Estimates, from a fitted model

For each compound: ML-estimated bulk modulus [gigapascals]; ML-estimated thermal conductivity [W/(m K)]; ML-estimated average atomic volume [Å³]; ML-estimated coefficient of linear thermal expansion [10⁻⁶/K]; ML-estimated formation enthalpy per atom [eV/atom]
MgN is 110 10.7 11.30 12 -0.69
Ir0.8Ru0.2 is 340 121 13.96 6.4 -0.01
Sr(HO)2 is 32 8.1 11.96 14 -2.01
MnSiSnO4 is 72 1.90 13.64 8 -2.32
Rb2AuCl5 is 13 0.71 29.3 46 -1.36
Hf5H8Se2 is 120 15.7 10.90 10 -0.76
KGaIr3O8 is 160 5.3 12.18 8 -1.22
Lu6TeO12 is 170 2.81 12.84 9 -3.41
La2Sn2Se7 is 52 0.72 26.6 14 -1.29
Mo3S is 220 9.9 14.97 7.9 -0.27
FeITe is 22 2.07 28.9 23 -0.25
PH3CNOF9 (P-1) is 11 1.02 11.56 34 -1.84
AgH (P63mc) is 54 3.18 11.30 24 0.19
Pr3MnBi4.3P0.7 is 64 5.7 27.7 16 -0.85
Cd6N7 is 90 6.0 14.91 12 0.37
Ti3Si0.3Ge0.7C2 (P63/mmc, #194) is 180 33.0 12.18 9 -0.90